Estimates for ideal, clean interfaces

Task: estimate the ML-r2SCAN+rVV10 result for cubic InP (100) on a cubic AlAs (100) substrate.
Answer: work of separation per unit area 2.6 J m⁻²

Task: estimate the ML-r2SCAN+rVV10 result for half-Heusler YPtSb (110) on a cubic SrTe (100) substrate.
Answer: work of separation per unit area 0.7 J m⁻²

Task: estimate the ML-r2SCAN+rVV10 result for Fm-3m HfO2(111) on P21/m V2O5(001).
Answer: work of separation per unit area 0.5 J m⁻²

Q: What does ML-r2SCAN+rVV10 give for cubic Ge (111) on an orthorhombic Si2N2O (110) substrate?
A: The work of separation per unit area is 1.4 J m⁻².